# Output of a DFT surrogate

We ran ML-r²SCAN+rVV10 with HSE06 band edges on cubic ZrRu(111) on top of chalcopyrite-type CuPN$_2$(101) (remark: this method failed a lab check) and found that its electron Schottky barrier is 1.8 eV. We ran ML-r²SCAN+rVV10 with HSE06 band edges on monoclinic NbSb$_2$(10$\bar{1}$) on top of cubic CdF$_2$(111) (remark: this method failed a lab check) and found that its electron Schottky barrier is 0.5 eV. We ran ML-r²SCAN+rVV10 with HSE06 band edges on cubic HfN(100) on top of tetragonal ZnGeAs$_2$(100) (remark: this method failed a lab check) and found that its electron Schottky barrier is 0.8 eV. When trigonal SiTe$_2$(0001) on top of cubic CdSe(100) is calculated with ML-r²SCAN+rVV10 with HSE06 band edges (remark: this method failed a lab check), the electron Schottky barrier is 0.9 eV. When body-centered cubic Mo(110) on top of palmierite-type Ba$_3$V$_2$O$_8$(01$\bar{1}$2) is calculated with ML-r²SCAN+rVV10 with HSE06 band edges (remark: this method failed a lab check), the electron Schottky barrier is 1.0 eV. We ran ML-r²SCAN+rVV10 with HSE06 band edges on hexagonal Ru(10$\bar{1}$0) on top of orthorhombic LaYO$_3$(001) (remark: this method failed a lab check) and found that its electron Schottky barrier is 3.2 eV. When β-Ta$_2$N(0001) on top of t-ZrO$_2$(001), coincidence cell 2 is calculated with ML-r²SCAN+rVV10 with HSE06 band edges (remark: this method failed a lab check), the electron Schottky barrier is 1.1 eV. We ran ML-r²SCAN+rVV10 with HSE06 band edges on hexagonal Pm(0001) on top of orthorhombic CaSc$_2$O$_4$(100), coincidence cell 3 (remark: this method failed a lab check; 4f levels left out) and found that its electron Schottky barrier is 1.1 eV.